Estimates from a network trained on simulations for materials that may not exist (not calculations)

With ML-r²SCAN+rVV10, we obtain for a KEuAsSe3(100) slab (space group P21/c) an E_vac − E_VBM of 2.54 eV.

Calculations on KGaSe (space group P63/mmc) with ML-r²SCAN yield an average LTC at 300 K excluding isotope scattering, from r2SCAN Boltzmann transport calculations of 2.55 W/mK.

With ML-r²SCAN with HSE06's shift, we obtain for amorphous Ti52Si38Ni10 oxide (remark: a learned potential made the glass; this method failed a lab check) a predicted band gap energy by the Tauc method of 4.32 eV.

Calculations on F_Te in Mg4TeSeS2 (space group I-42m) (in the growth that favours it most) with ML-r²SCAN+rVV10 with HSE06 band edges (remark: further charges may be stable) yield a formation energy ΔE_f with the Fermi level at the center of the bandgap of 0.96 eV.

Calculations on crystalline Ta3MoN4 on an a-Al2O3 substrate with ML-r²SCAN (remark: a learned potential made the glass; this method failed a lab check) yield an effective work function of 5.09 eV.

Calculations on a Pr2Ti2Co15(10-11) slab (space group R-3m) with ML-r²SCAN yield a DFT-r2SCAN CO adsorption energy of -2.40 eV.

Calculations on Ba6CaTi(BO3)6 (space group R-3) (at 300 K) with ML-r²SCAN yield a monoisotopic lattice thermal conductivity of 1.68 W/mK.

Calculations on the SrF2(111) (Fm-3m)/HgCdTe2(001) (P-4m2) [zincblende (100)] interface with ML-r²SCAN+rVV10 (remark: this method failed a lab check) yield a W_sep of 0.25 J/m².

With ML-r²SCAN+rVV10, we obtain for Y2Hf3O9 (space group P-31m) a formation energy per atom of -3.76 eV/atom.

Calculations on an AgRhO3(210) slab (space group Pm-3m) with ML-r²SCAN+rVV10 yield a work function of 5.79 eV.

With ML-r²SCAN, we obtain for LiPtPb4 (space group I4/mcm) a bulk modulus of 55 GPa.

With ML-r²SCAN, we obtain for CuAl on SiGe(001) a specific interfacial energy of 1.13 J/m².

With ML-r²SCAN, we obtain for La8Ga12As4Ir15Pd3Rh (space group P-4m2) a ħω_p of 2.85 eV.

With ML-r²SCAN, we obtain for TiIr5Al (space group P4/mmm) a G of 134 GPa.

Calculations on amorphous Ga90Nb10 oxide with ML-r²SCAN (remark: a learned potential made the glass) yield a static dielectric constant of 12.1.

Calculations on TiN2O7 (space group P-1) with ML-r²SCAN+rVV10 yield a formation energy per atom of -1.19 eV/atom.